Surrogate-model predictions

Pb(111)/MoSi-terminated Mo3Si(001) interface | ML-r²SCAN+rVV10 (remark: this method has passed no lab check, and failed one on pairs that react) | work of separation: 1.8 J/m²
Im-3m Li(100) on Pnma Ir2Si(100) | ML-r²SCAN+rVV10 | work of separation: 3.33 J/m²
I4/m Hf5Te4(110) on Fm-3m LaS(100) | ML-r²SCAN+rVV10 | work of separation: 0.87 J/m²
TaSi2(10-10) covered by TmTl(111) | ML-r²SCAN+rVV10 | work of separation: 2.8 J/m²
Mo(110) on K-ended KMgF3(001) (cubic perovskite structure) | ML-r²SCAN+rVV10 (remark: this method failed a lab check: a work of adhesion's change between two substrates) | work of separation: 0.34 J/m²
Cmcm HfGe2(010) on Pm-3m Sr3SnO(100) | ML-r²SCAN+rVV10 | work of separation: 2.05 J/m²
CaTi2O4(010) covered by NbB(010) | ML-r²SCAN+rVV10 | work of separation: 3.99 J/m²
Co2MnGe(100) covered by NiGe(001) | ML-r²SCAN+rVV10 | work of separation: 3.58 J/m²
Zr2Se(010) covered by Ru7B3(0001) | ML-r²SCAN+rVV10 | work of separation: 4.37 J/m²
Cmc21 Ag2GeS3(010) on P63/mmc TlInS2(0001) | ML-r²SCAN+rVV10 | work of separation: 0.37 J/m²
Au(111)/tetragonal zirconia-structured HfO2(001) interface | ML-r²SCAN+rVV10 (remark: this method failed a lab check: a work of adhesion's change between two substrates) | work of separation: 0.61 J/m²
TiN(100) covered by Pt2Si(112) | ML-r²SCAN+rVV10 | work of separation: 1.76 J/m²
CuAl2(101) covered by Al(110) | ML-r²SCAN+rVV10 | work of separation: 1.91 J/m²
LiBr(100) covered by ThNi2(10-11) | ML-r²SCAN+rVV10 (remark: this method failed a lab check: work of separation) | work of separation: 0.56 J/m²
Ni(001)/ZrSi2(001) interface | ML-r²SCAN+rVV10 (remark: this method has passed no lab check, and failed one on pairs that react) | work of separation: 4.41 J/m²
Ti(10-10) covered by Ru2Si(001) | ML-r²SCAN+rVV10 | work of separation: 5.47 J/m²
Hf2S(0001) covered by CoB(001) | ML-r²SCAN+rVV10 | work of separation: 5.02 J/m²
Nb3Te4(10-10) covered by PdSi(011) | ML-r²SCAN+rVV10 | work of separation: 1.52 J/m²
LaZn5(10-10) covered by Mo2N(100) | ML-r²SCAN+rVV10 | work of separation: 2.84 J/m²
Im-3m Na(110) on P6/mmm YbSi2(11-20) | ML-r²SCAN+rVV10 | work of separation: 0.93 J/m²
CuZn(110)/NaTaO3(120) interface | ML-r²SCAN+rVV10 (remark: this method failed a lab check: a work of adhesion's change between two substrates) | work of separation: 0.55 J/m²
BaWO4(001) covered by PaAs(100) | ML-r²SCAN+rVV10 (remark: this method failed a lab check: work of separation) | work of separation: 1.5 J/m²
P6/mmm YCo5(10-10) on I-42d AgInTe2(110) | ML-r²SCAN+rVV10 (remark: this method failed a lab check: work of separation) | work of separation: 1.9 J/m²
TiSb2(101) covered by TiSe(10-10) | ML-r²SCAN+rVV10 | work of separation: 1.1 J/m²
Sr3SiO(100) covered by KAlF4(001) | ML-r²SCAN+rVV10 | work of separation: 0.52 J/m²
Fm-3m Cu(100) on Pca21 HfO2(210) | ML-r²SCAN+rVV10 (remark: this method failed a lab check: work of separation) | work of separation: 1.22 J/m²
LaRh(010) covered by Tl(10-10) | ML-r²SCAN+rVV10 | work of separation: 1.42 J/m²
I-4 Ni3P(110) on I-42d AgInTe2(001) | ML-r²SCAN+rVV10 (remark: this method failed a lab check: work of separation) | work of separation: 1.37 J/m²
CaS(100) covered by ScAl3(110) | ML-r²SCAN+rVV10 (remark: this method failed a lab check: work of separation) | work of separation: 0.93 J/m²
C2/m Nb2Se(001) on R-3 ZnSnF6(01-12) | ML-r²SCAN+rVV10 (remark: this method failed a lab check: work of separation) | work of separation: 0.7 J/m²
PrHg(110) covered by Ti2Se(110) | ML-r²SCAN+rVV10 | work of separation: 2.25 J/m²
Ru(10-11) covered by AlB2-type YSi2(10-10) | ML-r²SCAN+rVV10 | work of separation: 4.21 J/m²